Predictions of a model fitted to DFT for known or invented materials (not simulated directly)

[ML-r2SCAN] CaY2Se4 (space group Pnma) (remark: without LO-TO splitting): highest zone-center phonon frequency = 248 cm-1
[ML-r2SCAN] Ba₃Y₃Cu₂₂(103) surface (space group Immm, No. 71): adsorption energy of OH by r2SCAN = -2.0 eV
[ML-r2SCAN+U] AlCrF₆ (space group R3̄, No. 148), at T = 300 K: isotopically pure lattice thermal conductivity = 16 W/(m K)
[ML-r2SCAN+rVV10] NiAl(110) bonded to ZrSiO₄(100) (remark: this method failed a lab check): work of separation = 0.9 J/m²
[ML-r2SCAN] Sc₂Ni₂Zn (space group Immm, No. 71): plasma frequency = 4.2 eV
[ML-r2SCAN] Au-doped Cu at 800 K: free energy of segregation to grain boundaries = -0.3 eV
[ML-r2SCAN with HSE06 band edges] TiIr₃ deposited on In₂AsP(110) (remark: this method failed a lab check): electron barrier = 0.0 eV
[ML-r2SCAN+rVV10] film of MgO(100) (Fm3̄m) on ZnSnF₆(011̄2) (R3̄) (remark: this method failed a lab check): work of separation = 0.4 J/m²
[an ML model of a dielectric-dependent hybrid + spin-orbit coupling] Pb₀.₅Ba₀.₅SnO₃/NaSbO₃, coherently strained to (001)-oriented Ba₀.₅Sr₀.₅HfO₃ (remark: this method failed a lab check): electron barrier from the first layer into the second = -1.0 eV
[ML-r2SCAN+rVV10 with HSE06 band edges] Au(001) bonded to GaPO₄(011̄2): electron barrier = 2.8 eV
[ML-r2SCAN] Fe₂(Se₂O₅)(SeO₃)₂ (space group C2/c, No. 15): static dielectric constant = 13
[ML-r2SCAN+rVV10] CaMgMn₆S₈(130) surface (space group C2/c, No. 15), from the bulk band edges: ionization energy = 4.9 eV